# Approximate values from a learned model for real and hypothetical materials (not simulated directly)

Calculations on tetragonal Pt<sub>12</sub>Ga<sub>3</sub>Zr (P4/mmm) with ML-r2SCAN meta-GGA yield a formation energy of -0.6 eV per atom. Calculations on cubic VGdO<sub>4</sub> (Pa-3) with ML-r2SCAN meta-GGA yield an electronic permittivity of 4.1. With ML-r2SCAN+rVV10 with HSE06 band edges, we obtain for a Sb(0001)/Li<sub>3</sub>PO<sub>4</sub>(010) stack an electron barrier of 5.0 eV. Calculations on a (20-1)-oriented surface of monoclinic Am<sub>3</sub>SbO<sub>3</sub> (C2/m) with ML-r2SCAN meta-GGA yield a surface energy of 0.7 J/m². Calculations on rhombohedral Mn<sub>15</sub>Co<sub>2</sub>Mg<sub>2</sub> (R-3m) with ML-r2SCAN meta-GGA yield a plasma frequency of 1.5 eV. Calculations on a (11-3)-oriented surface of monoclinic HfLi<sub>2</sub>K<sub>2</sub>S<sub>4</sub> (C2/m) (from the bulk band edges) with ML-HSE06 hybrid DFT yield an ionization energy of 5.2 eV. Calculations on Li3Mg2Fe4Si9 (C2/m) with ML-HSE06 hybrid DFT yield an estimated band gap of 0.0 eV. With ML-r2SCAN meta-GGA, we obtain for monoclinic RhAg<sub>7</sub>F<sub>12</sub> (C2/m) (remark: without LO-TO splitting) a highest zone-center phonon of 509 cm⁻¹. With ML-HSE06+D3, we obtain for orthorhombic GaCl (Cmcm) an estimated band gap of 1.9 eV. With an ML model of a learned potential, we obtain for non-crystalline Ta<sub>0.59</sub>Si<sub>0.34</sub>Sc<sub>0.07</sub>O<sub>2.063</sub>N<sub>0.132</sub> a density of 5.3 g/cm³. Calculations on monoclinic In<sub>3</sub>CeNa<sub>4</sub>S<sub>8</sub> (C2/c) with ML-r2SCAN meta-GGA yield a bulk modulus of 49 GPa. With ML-r2SCAN+rVV10, we obtain for amorphous Ge58Si22B11Co9 oxide (remark: a learned potential made the glass) a Young's modulus of 47 GPa.